ML estimates for possibly hypothetical materials (not calculations):

Calculations on ZrNb4Te8 in No. 162 with ML-r²SCAN yield a compression modulus of 57 GPa.